Values estimated by a neural network (not simulated directly)

amorphous AsTeSe (atomic ratio As:Te:Se = 2:90:8) | ML-r2SCAN with HSE06's shift (remark: a learned potential made the glass; this method failed a lab check) | predicted optical gap E_opt from Tauc extrapolation: 0.5 eV
amorphous Ge61Sb11Te28 | ML-r2SCAN with HSE06's shift (remark: a learned potential made the glass; this method failed a lab check) | predicted optical gap E_opt from Tauc extrapolation: 0.3 eV